Machine-learning estimates for known or invented materials

La2AuAl6Ge4 in R-3m | ML-r2SCAN | cohesive energy: 4.29 eV/atom
ZrSnSbAs in I212121 | ML-r2SCAN+rVV10 | cohesive energy: 4.38 eV/atom